Neural-network predictions for real and hypothetical materials

[ML-r2SCAN] Sr2NiMn4As3 [P-4m2]: estimated band gap = 0.00 eV
[ML-r2SCAN] TbFe6Mg6 [Immm] (remark: 4f levels left out): estimated band gap = 0.00 eV
[ML-r2SCAN] tetragonal NaRu₄Ga₂Al₃ [I4/mmm] (remark: without LO-TO splitting): top zone-centre optical mode = 373 cm⁻¹
[ML-r2SCAN+rVV10] amorphous Si₀.₅₉Al₀.₂₂Zr₀.₁₉O₁.₄₄₆N₀.₂₉₆ (remark: a learned potential made the glass): dens. = 3.16 g/cc
[ML-r2SCAN] monoclinic Y₂NiMnO₆ [P2₁/c], (1 1 0) face, from the bulk band edges: VBM depth below vacuum = 5.77 eV
[ML-r2SCAN] rhombohedral Ra₄SrHf₅O₁₅ [R-3m]: static dielectric constant κ = 42.3
[ML-r2SCAN on a learned potential's paths] orthorhombic Mn₄Sn₃ [Pnma], tin vacancy hopping, path: the easiest: diffusion barrier = 0.72 eV
[ML-DD-RSH-CAM with spin-orbit coupling] triclinic Hf₂Mg₇HgSe₁₀ [P-1]: estimated band gap = 0.79 eV